Surrogate-model predictions

Crystal  Space group  Case  Functional  Result
alpha-quartz SiO2  P3221  Br_O-C_Si complex  ML-estimated HSE06  charge-conserving binding energy for Br_O(+1) + C_Si(+1) → Br_O–C_Si(+2) 0.65 eV
α-Al2O3  -  nearest-neighbor pair of barium on the aluminum site and boron on the aluminum site  ML-predicted HSE06  charge-conserving binding energy for B_Al(0) + Ba_Al(-1) → B_Al–Ba_Al(-1) 0.94 eV
rock-salt MgO  -  I substituting for O in the first coordination shell of Sr on the Mg sublattice  ML-estimated HSE06  binding energy (Fermi level at the conduction band's bottom) 0.58 eV
monoclinic ZrO2  -  Lu_Zr-V_Zr pair  surrogate HSE06  binding energy, neutral complex from neutral partners -0.04 eV
zinc-blende GaAs  F-43m  Ba_Ga-Y_Ga complex  ML-predicted HSE06  neutral-state association energy 0.06 eV
β-trisilicon tetranitride  -  Na incorporated on the Si sublattice neighboring an interstitial vanadium atom  ML-predicted HSE06  binding energy ((Na_{Si}-vanadium_{i})^2+ formed from Na_{Si}^0 + vanadium_{i}^2+, positive means attraction) 1.94 eV
C  Fd-3m  N on C's site next to Si on C's site  estimated HSE06  binding energy (positive if they attract) (N_C(+1) + Si_C(0) → N_C–Si_C(+1)) 1.14 eV
litharge-type SnO  -  Li_Sn-N_O complex  ML-HSE06  binding energy (positive if they attract) (Li_Sn(-1) + N_O(-1) + 2 h⁺ → Li_Sn–N_O(0)) 0.41 eV
polar orthorhombic HfO2  -  In_Hf substitution beside As at an O site  ML-estimated HSE06  binding energy for all-neutral constituents 2.48 eV
β-Ga2O3  C2/m  N on O's site next to Sb on Ga's site  ML-HSE06  charge-conserving binding energy for N_O(+1) + Sb_Ga(+2) → N_O–Sb_Ga(+3) -0.68 eV
4H-SiC  P63mc  one B atom in place of a host C atom paired with As substituting for C at nearest-neighbour distance  ML-HSE06  binding energy (positive if they attract) (As_C(+1) + B_C(-1) → As_C–B_C(0)) 0.52 eV
tungstenite (WS2)  P63/mmc  Si in place of one W atom paired with an O interstitial  surrogate HSE06  binding energy (positive if they attract) (Si_W(0) + O_i(0) → Si_W–O_i(0)) 0.8 eV